Estimated by a model fitted to DFT

crystal, theory, remark, result
Co(0001) on ZnTiO3(10−14) (ilmenite structure), ML-estimated r2SCAN+rVV10, this method failed a lab check: a work of adhesion's change between two substrates, interface separation energy 1.46 J/m²
F-43m ZnS(110) on Fm-3m KH(100), ML-estimated r2SCAN+rVV10, -, work of separation per unit area 0.42 J/m²
cubic ZrRu(100)/rhombohedral MgPSe3(0001) stack, ML-estimated r2SCAN+rVV10, this method failed a lab check: work of separation, work of separation per unit area 3.07 J/m²
hexagonal Ti(0001)/hexagonal TiSe(10-10) stack, ML-estimated r2SCAN+rVV10, -, work of separation per unit area 2.74 J/m²